formula	theory	remark	effective work function of the metal on the dielectric [eV]
Be3Ti/amorphous ZrO2 interface, with 7 interfacial O atoms per nm²	ML-r²SCAN	a learned potential made the glass; this method failed a lab check	3.8
largely disordered HfPt/amorphous Al2O3 interface	ML-r²SCAN	a learned potential made the glass; this method failed a lab check	3.8
crystalline NbTc/amorphous HfO2 interface, with 2 interfacial O atoms per nm²	ML-r²SCAN	a learned potential made the glass; this method failed a lab check	4.1
crystalline WTiN2/amorphous ZrO2 interface	ML-r²SCAN	a learned potential made the glass; this method failed a lab check	3.7